Estimates, from a fitted model

Table. ML-estimated bulk modulus [GPa].
Eu2Sb2O5 is 62
Sb3SiZr2 is 100
BRuSi is 233
EuTiN2 is 153
lead(II) iodate is 39.8
Ca0.35Ba0.65CeO3 is 110
Pr4Zr3S12 (P-1) is 78
Eu2HgS3 (Pnma) is 51
LaMn3O12Sc4 is 180
La6Mo10O39 (C2/c) is 59
FeBr is 22.1
OPtZn3 is 130
Yb2Zr2O7 (Fd-3m) is 182
LiCa3(RhO3)2 is 117
BaSe0.2S0.8F is 45.4
LiHo(GeO3)2 is 106